Estimates for ideal, clean interfaces

formula & theory & remark & result \\
\hline
orthorhombic Y$_3$TaO$_7$(010) grown on cubic Ar(100) & surrogate r²SCAN+rVV10 & - & interface separation energy 0.18 J m-2 \\
cubic YPt$_3$(111) grown on α2-Ti$_3$Al(0001) & surrogate r²SCAN+rVV10 & - & interface separation energy 4.69 J m-2 \\
bcc Cs(110) grown on rhombohedral Sr$_2$NI(0001) & surrogate r²SCAN+rVV10 & this method failed a lab check: work of separation & interface separation energy 0.36 J m-2 \\
α-Ti$_3$SiC$_2$(0001) grown on L12 VIr$_3$(111) & surrogate r²SCAN+rVV10 & - & interface separation energy 5.66 J m-2 \\
monoclinic NbSb$_2$(10$\bar{1}$) grown on β-W(110) & surrogate r²SCAN+rVV10 & - & interface separation energy 2.71 J m-2 \\
Ag(001) bonded to baddeleyite-type HfO$_2$($\bar{1}$11) & surrogate r²SCAN+rVV10 & this method failed a lab check: a work of adhesion's change between two substrates & work of interfacial separation per unit area 0.82 J m-2 \\
AuCu3-type TmIn$_3$(100) grown on tetragonal MgH$_2$(100) & surrogate r²SCAN+rVV10 & this method failed a lab check: work of separation & interface separation energy 1.05 J m-2 \\
cubic V$_3$Sb(100) grown on orthorhombic LaInO$_3$(100) & surrogate r²SCAN+rVV10 & this method failed a lab check: work of separation & interface separation energy 2.38 J m-2 \\
Im-3m Ir3Ge7(100) on I4/mcm SrS2(112) & surrogate r²SCAN+rVV10 & this method failed a lab check: work of separation & interface separation energy 1.05 J m-2 \\
monoclinic ZrS$_3$(001) grown on rhombohedral RbSmO$_2$(10$\bar{1}$4) & surrogate r²SCAN+rVV10 & - & interface separation energy 0.6 J m-2 \\
fcc Rh(111) grown on cubic BaMoO$_3$(100) & surrogate r²SCAN+rVV10 & - & interface separation energy 2.56 J m-2 \\
In(101) bonded to NbO(110) & surrogate r²SCAN+rVV10 & this method has passed no lab check, and failed one on pairs that react & work of interfacial separation per unit area 2.15 J m-2 \\
cubic Laves phase PrPt$_2$(100) grown on rock-salt ErAs(100) & surrogate r²SCAN+rVV10 & - & interface separation energy 2.04 J m-2 \\
Sb(0001) on MoC(10−10) (tungsten carbide structure) & surrogate r²SCAN+rVV10 & this method has passed no lab check, and failed one on pairs that react & work of interfacial separation per unit area 0.99 J m-2 \\
cubic Cs$_2$GeF$_6$(110) grown on cubic BeS(110) & surrogate r²SCAN+rVV10 & - & interface separation energy 0.33 J m-2 \\
orthorhombic Pd$_3$Te$_2$(010) grown on trigonal Pr$_2$O$_2$Se(01$\bar{1}$1) & surrogate r²SCAN+rVV10 & this method failed a lab check: work of separation & interface separation energy 0.96 J m-2 \\
Pm-3m LuPd(110) on I-42d SiO2(101) & surrogate r²SCAN+rVV10 & this method failed a lab check: work of separation & interface separation energy 2.87 J m-2 \\
P43212 ZnP2(001) on P4/mbm RbAlF4(001) & surrogate r²SCAN+rVV10 & - & interface separation energy 0.18 J m-2 \\
Pnma SnSe(100) on P63mc CdS(10-10) & surrogate r²SCAN+rVV10 & - & interface separation energy 0.45 J m-2 \\
CuZn(110) bonded to WB(112) & surrogate r²SCAN+rVV10 & this method has passed no lab check, and failed one on pairs that react & work of interfacial separation per unit area 3.2 J m-2 \\
Im-3m Nb(110) on I4/mmm Ca4P2O(001) & surrogate r²SCAN+rVV10 & this method failed a lab check: work of separation & interface separation energy 1.36 J m-2 \\
hexagonal NbSi$_2$(0001) grown on hexagonal MoS$_2$(0001) & surrogate r²SCAN+rVV10 & this method failed a lab check: work of separation & interface separation energy 0.77 J m-2 \\
rock-salt GdSb(100) grown on cubic MgAu(100) & surrogate r²SCAN+rVV10 & - & interface separation energy 1.57 J m-2 \\
β′-NbRu(101) grown on ZrSi2-type HfGe$_2$(001) & surrogate r²SCAN+rVV10 & - & interface separation energy 3.77 J m-2 \\
fcc Cu(111) grown on β′-TaRu(110) & surrogate r²SCAN+rVV10 & - & interface separation energy 4.09 J m-2 \\
tetragonal CuGaS$_2$(101) grown on orthorhombic CaZrO$_3$(001) & surrogate r²SCAN+rVV10 & - & interface separation energy 0.91 J m-2 \\
orthorhombic ZnSb(010) grown on cubic Ge(100) & surrogate r²SCAN+rVV10 & - & interface separation energy 1.1 J m-2 \\
P42/mnm IrO2(100) on Fm-3m NbC(100) & surrogate r²SCAN+rVV10 & - & interface separation energy 2.92 J m-2 \\
Sn(100) bonded to Si-terminated La$_2$SiO$_5$(010) & surrogate r²SCAN+rVV10 & this method failed a lab check: a work of adhesion's change between two substrates & work of interfacial separation per unit area 0.47 J m-2 \\
cubic Co$_2$MnSi(110) grown on monoclinic MoO$_2$(010) & surrogate r²SCAN+rVV10 & - & interface separation energy 1.75 J m-2 \\
I-42d ZnGeP2(110) on Fm-3m LiBr(100) & surrogate r²SCAN+rVV10 & - & interface separation energy 0.33 J m-2 \\
fcc Au(100) grown on fcc Ag(100) & surrogate r²SCAN+rVV10 & - & interface separation energy 2.75 J m-2 \\